# Approximate values from a learned model

Formula & Space group & Method & Electron work function [eV] \\
\hline
C3 Mo1 Re1 Sc1(11-20) slab & P6_3mc & ML-DFT (r2SCAN) & 4.15 \\